Output of a DFT surrogate (not simulated directly)

[ML-r2SCAN with HSE06 band edges] B1 Cl2 K1 O3 Zn2 (No. 155), B vacancy defect (Vac(B)), at the chemical potential limit most favorable to the defect (remark: further charges may be stable): defect formation energy with EF halfway between the VBM and CBM = 4.94 eV
[ML-r2SCAN+rVV10 with HSE06 band edges] BaCu2O2 (100)/ZrS3 (001) heterojunction: VBM of BaCu2O2 relative to ZrS3 = 0.91 eV
[ML-r2SCAN with HSE06's shift] amorphous Si44Ti39B17 oxynitride with 50% N (remark: a learned potential made the glass; this method failed a lab check): predicted optical band gap (Tauc) = 3.33 eV
[ML-DFT (r2SCAN)] intermetallic Sc3WTc5 (No. 193), (10-10) facet: E_surf = 2.32 J m-2
[ML-r2SCAN+rVV10] amorphous Si62N20H18 (density 2.170 g/cm³) (remark: a learned potential made the glass): modulus of elasticity in tension = 99 GPa
[ML-r2SCAN with HSE06 band edges] RbMgF3 (P63/mmc), S on F's site (remark: further charges may be stable): ε(−/0) − Ev = 5.26 eV
[ML-DFT (r2SCAN)] tuite (tricalcium orthophosphate): electron effective mass m* = 1.37 m_e
[an ML model of a dielectric-dependent hybrid + SOC] SrHfO3/Sr0.5Ba0.5HfO3 on KTaO3(001) (remark: this method failed a lab check): CBM of Sr0.5Ba0.5HfO3 relative to SrHfO3 = -0.34 eV
[ML-r2SCAN+rVV10] amorphous As21Te35Se25S19 (at.%) (remark: a learned potential made the glass): formation energy = 0.04 eV per atom
[ML-r2SCAN+rVV10] amorphous Y33Se30Te37 (remark: a learned potential made the glass): modulus of elasticity in tension = 37.1 GPa
[ML-r2SCAN+rVV10 with HSE06 band edges] Ca2N–1L arsenene interface (remark: this method failed a lab check): barrier height ΦBn = 0.56 eV
[ML-DFT (r2SCAN)] cadmium indium sulfide (Cd4In2S7) (No. 1): high-frequency dielectric constant = 5.44
[ML-DFT (r2SCAN)] RbCs2NpO5 (Immm): predicted energy band gap = 1.27 eV
[ML-r2SCAN with hybrid band edges] amorphous Al0.8In0.2Te1.5 on GaN (remark: a learned potential made the glass; this method failed a lab check): CBM of Al0.8In0.2Te1.5 relative to GaN = 1.29 eV
[ML-DFT (r2SCAN)] platinum, isolated Al solute atom: solution energy relative to the elemental solute = -2.96 eV
[ML-DFT (r2SCAN)] barium bismuth oxide (Ba6Bi7O21) (No. 148): shear modulus μ = 62 GPa
[ML-DFT (r2SCAN)] amorphous Si77B12Al11 oxynitride with 20% N (remark: a learned potential made the glass): static k value = 4.77
[ML-DFT (r2SCAN)] AlZrN (P-6m2): ωp = 4.36 eV
[ML-DFT (r2SCAN)] MgZn2Ag3Rh6 (P4/mmm): shear modulus μ = 58 GPa
[ML-r2SCAN+rVV10 with HSE06 band edges] Zr5Al3C (0001) contact on Ca2Ge (011) (remark: this method failed a lab check): barrier height ΦBn = 0.48 eV
[ML-DFT (r2SCAN)] Ca9 Hg3 Se8 Te4 (No. 65): B0 = 43.1 GPa
[ML-r2SCAN with HSE06's shift] amorphous Zr8Se92 (at.%) (remark: a learned potential made the glass; this method failed a lab check): predicted optical band gap (Tauc) = 1.41 eV
[ML-hybrid DFT (HSE06)] rubidium cadmium trichloride (No. 8): predicted energy band gap = 4.75 eV
[ML-DFT (r2SCAN)] amorphous Fe72Zr14Ge14 (at.%) (remark: a learned potential made the glass; the modulus is about 15% above a fully relaxed glass's): modulus of elasticity in tension = 123 GPa